Machine-learning estimates, not calculations

Task: estimate the estimated r²SCAN+rVV10 result for LaCuO₃(10-14) covered by titanium aluminide (101).
Answer: work of separation (WoS) 5.68 J/m²

Q: What does estimated r²SCAN+rVV10 give for Ba₂BiSbO₆(11-20) covered by Gd₂BiO₂(103) (remark: this method failed a lab check: work of separation)?
A: The work of separation (WoS) is 1.33 J/m².

Q: What does estimated r²SCAN+rVV10 give for thorium dioxide (110) covered by ZrW₂(110) (remark: this method failed a lab check: work of separation)?
A: The work of separation (WoS) is 2.09 J/m².

Q: What does estimated r²SCAN+rVV10 give for gallium phosphide (100) covered by HoRh(100) (remark: this method failed a lab check: work of separation)?
A: The work of separation (WoS) is 3.53 J/m².

Task: estimate the estimated r²SCAN+rVV10 result for niobium diboride (10-11) covered by Mo₃B₂(110).
Answer: work of separation (WoS) 5.37 J/m²

Task: estimate the estimated r²SCAN+rVV10 result for TiRe(111) covered by niobium diboride (10-11).
Answer: work of separation (WoS) 4.17 J/m²

Q: What does estimated r²SCAN+rVV10 give for iron monosilicide (100) covered by zirconium(10-10) (remark: this method failed a lab check: work of separation)?
A: The work of separation (WoS) is 4.48 J/m².

Task: estimate the estimated r²SCAN+rVV10 result for the zirconium(0001)/nickel disilicide (111) interface (remark: this method has passed no lab check, and failed one on pairs that react).
Answer: interfacial cleavage energy 3.66 J/m²

Q: What does estimated r²SCAN+rVV10 give for TaNi₂(110) covered by Ru₄Si₃(001)?
A: The work of separation (WoS) is 4.77 J/m².

Q: What does estimated r²SCAN+rVV10 give for YbIn(110) covered by dinickel boride (211)?
A: The work of separation (WoS) is 3.15 J/m².

Q: What does estimated r²SCAN+rVV10 give for neodymium oxide (0001) covered by cubic lead titanate (100)?
A: The work of separation (WoS) is 1.58 J/m².

Q: What does estimated r²SCAN+rVV10 give for sodium(110) covered by scandium arsenide (100)?
A: The work of separation (WoS) is 0.76 J/m².

Task: estimate the estimated r²SCAN+rVV10 result for the titanium nitride (001)/scandium phosphate (100) interface (remark: this method failed a lab check: a work of adhesion's change between two substrates).
Answer: interfacial cleavage energy 0.8 J/m²

Task: estimate the estimated r²SCAN+rVV10 result for Fm-3m Rh(110) on P-3m1 La2O3(0001) (remark: this method failed a lab check: work of separation).
Answer: work of separation (WoS) 1.51 J/m²

Task: estimate the estimated r²SCAN+rVV10 result for praseodymium bromide (11-20) covered by boron arsenate (100).
Answer: work of separation (WoS) 0.26 J/m²

Task: estimate the estimated r²SCAN+rVV10 result for rubidium hexachloroplatinate (111) covered by hexagonal molybdenum ditelluride (0001).
Answer: work of separation (WoS) 0.3 J/m²

Task: estimate the estimated r²SCAN+rVV10 result for P6/mmm YSi2(10-11) on Fm-3m NaCl(100) (remark: this method failed a lab check: work of separation).
Answer: work of separation (WoS) 0.38 J/m²

Q: What does estimated r²SCAN+rVV10 give for Ca₃SnO(110) covered by BaPd(010) (remark: this method failed a lab check: work of separation)?
A: The work of separation (WoS) is 0.73 J/m².

Q: What does estimated r²SCAN+rVV10 give for P4/mbm Nb3Si2(110) on I4/mcm W5Si3(101)?
A: The work of separation (WoS) is 5.08 J/m².

Q: What does estimated r²SCAN+rVV10 give for TbZn(110) covered by Zr₃AlN(021)?
A: The work of separation (WoS) is 2.66 J/m².

Task: estimate the estimated r²SCAN+rVV10 result for potassium chloride (100) covered by titanium(0001) (remark: this method failed a lab check: work of separation).
Answer: work of separation (WoS) 0.46 J/m²

Task: estimate the estimated r²SCAN+rVV10 result for Fm-3m PtSn2(110) on P4/nmm TaMoN(001).
Answer: work of separation (WoS) 1.27 J/m²

Q: What does estimated r²SCAN+rVV10 give for lithium chloride (100) covered by diplatinum silicide (112) (remark: this method failed a lab check: work of separation)?
A: The work of separation (WoS) is 0.33 J/m².

Q: What does estimated r²SCAN+rVV10 give for R-3m Sb(0001) on P-6m2 NbN(10-10)?
A: The work of separation (WoS) is 0.47 J/m².

Task: estimate the estimated r²SCAN+rVV10 result for P63/mmc NbSe2(0001) on Immm Nb3B4(101).
Answer: work of separation (WoS) 1.99 J/m²

Q: What does estimated r²SCAN+rVV10 give for dimolybdenum nitride (001) covered by tantalum nitride (10-11) [P-6m2]?
A: The work of separation (WoS) is 4.02 J/m².

Task: estimate the estimated r²SCAN+rVV10 result for actinium dihydride (111) covered by gold(100).
Answer: work of separation (WoS) 2.32 J/m²

Task: estimate the estimated r²SCAN+rVV10 result for calcium carbonate (10-14) covered by rhenium(10-11) (remark: this method failed a lab check: work of separation).
Answer: work of separation (WoS) 0.95 J/m²

Task: estimate the estimated r²SCAN+rVV10 result for BaCu₂S₂(100) covered by iron(110) (remark: this method failed a lab check: work of separation).
Answer: work of separation (WoS) 2.37 J/m²

Task: estimate the estimated r²SCAN+rVV10 result for neodymium oxychloride (001) covered by AuSn₄(010) (remark: this method failed a lab check: work of separation).
Answer: work of separation (WoS) 0.25 J/m²

Q: What does estimated r²SCAN+rVV10 give for the tin(100)/dinickel silicide (100) interface (remark: this method has passed no lab check, and failed one on pairs that react)?
A: The interfacial cleavage energy is 2.12 J/m².

Q: What does estimated r²SCAN+rVV10 give for Imma SiB3(010) on Pnma YF3(010)?
A: The work of separation (WoS) is 0.56 J/m².